These calculated values have been blurred a little, so none is exact

compound & space group & system & method & remark & result \\
\hline
HfSiO4 (hafnium(IV) silicate) & I4_1/amd & B–Ti complex (B(Si)–Ti(Hf)) & approximate HSE06 & - & (0/-1) charge transition level below the CBM 5.84 eV \\
4H-carborundum & - & C–N complex (C(Si)–N(i)) & approximate HSE06 & C_Si–N_i(+2) can rearrange into a lower defect; the host may rearrange around C_Si–N_i(+2); C_Si–N_i(+1) can rearrange into a lower defect; the host may rearrange around C_Si–N_i(+1); C_Si–N_i can rearrange into a lower defect & (+2/+1) charge transition level below the CBM 2.13 eV \\
wurtzite ZnO & P63mc & Cu on Zn's site next to N on O's site & approximate HSE06 & - & (+2/0) charge transition level below the CBM 1.39 eV \\
InGaZnO4 & P2/m & interstitial O next to interstitial O, an ordered alloy & approximate HSE06 & - & (+2/0) charge transition level below the CBM 2.08 eV \\
HfO2 & Pca21 & N on O's site & approximate HSE06 & - & (0/-1) charge transition level below the CBM 4.79 eV \\
zinc blende aluminium arsenide & F-43m & Te–H complex (Te(As)–H(i)) & approximate HSE06 & Te_As–H_i(+2) is lower with its parts further apart & (+2/0) charge transition level below the CBM 1.81 eV \\
anatase titanium(IV) oxide & I4_1/amd & Al–N complex (Al(Ti)–N(O)) & approximate HSE06 & - & (+4/+1) charge transition level below the CBM 1.21 eV \\
wurtzite aluminium nitride & P6_3mc & Y–vacancy complex (Y(Al)–V(Al)) & approximate HSE06 & Y_Al–v_Al can rearrange into a lower defect & (0/-1) charge transition level below the CBM 4.1 eV \\
rhombohedral perovskite lanthanum aluminium oxide & - & Sr–vacancy complex (Sr(La)–V(O)) & approximate HSE06 & - & (0/-1) charge transition level below the CBM 1.08 eV \\
alpha-Al2O3 & R-3c & F on O's site next to N on O's site & approximate HSE06 & - & (+3/+2) charge transition level below the CBM 7.53 eV \\
monoclinic ZrO2 & P21/c & Cl on O's site next to a vacancy of O & approximate HSE06 & - & (+3/+2) charge transition level below the CBM 1.44 eV \\
bixbyite diindium trioxide & - & Ga–vacancy complex (Ga(In)–V(In)) & approximate HSE06 & - & (0/-1) charge transition level below the CBM 0.27 eV \\